Machine-learning estimates, not calculations

Calculations on the nearest-neighbour configuration of the Be-on-C substitution and a single Pd atom replacing Si in 3C-SiC with ML-predicted HSE06 yield a binding energy (positive if they attract) (between neutral defects) of 2.41 eV. With ML-HSE06, we obtain for I on F's site next to Sn on Ca's site in fluorite CaF2 a pair binding energy (I_F(0) + Sn_Ca(0) → I_F–Sn_Ca(0)) of 0.96 eV. With surrogate HSE06, we obtain for a complex of a N_O substitution and sulfur at an oxygen site in bixbyite In2O3 (Ia-3) a binding energy of the pair in charge state +3 of 1.53 eV. With ML-estimated HSE06, we obtain for Ca on the Hf site paired with Ca on the Hf site in monoclinic HfO2 (remark: shallow levels aren't counted) a ε(+1/0) referenced to the valence band edge of 0.34 eV. Calculations on the Al_Ga-Cu_i complex in wurtzite GaN with estimated HSE06 yield a neutral binding energy of 0.09 eV. Calculations on Te hopping via vacancies in Al (Fm-3m) (fcc, on Al's site, paired with a vacancy of Al) with surrogate r2SCAN yield a diffusion barrier of 0.9 eV. With ML-HSE06, we obtain for the As_Ga-V_Ga pair in zinc-blende GaAs a binding energy (attraction positive) for As_Ga(+2) + v_Ga(-2) → As_Ga–v_Ga(0) of 1.36 eV. Calculations on Mg_Si + V_Si complex in TiSi2 (Fddd) (C54) with estimated r2SCAN yield a migration energy of 1.43 eV. Calculations on the Ge_Hf-Ti_Hf pair in HfZrO4 (Pc) (an ordered alloy) with ML-predicted HSE06 yield an energy lowering upon pairing, Ge_Hf(0) + Ti_Hf(-1) → Ge_Hf–Ti_Hf(-1) of 0.13 eV. With estimated r2SCAN, we obtain for Ta_Ti with a neighbouring V_Ti with charge -3 in anatase TiO2 a rate-limiting migration barrier of 2.77 eV. Calculations on Au on the Si sublattice paired with one Ag atom in place of a host Si atom at nearest-neighbour distance in diamond cubic Si (Fd-3m) with ML-predicted HSE06 yield a binding energy of the complex formed via Ag_Si(0) + Au_Si(-1) → Ag_Si–Au_Si(-1) of 1.71 eV. Calculations on Nb substituting for In as a nearest neighbour of S at a site normally held by P in zinc-blende InP (F-43m) with ML-predicted HSE06 yield a binding energy for all-neutral constituents of 0.35 eV.